Neural-network predictions for known or invented materials (not simulated directly):

* Sc2Fe3PtIn2 (space group P3m1): ML-r²SCAN electronic density of states at the Fermi level N(E_F) 0.72 per eV per atom
* Cu15WO16 (space group Cm): ML-r²SCAN largest local moment 0.55 μB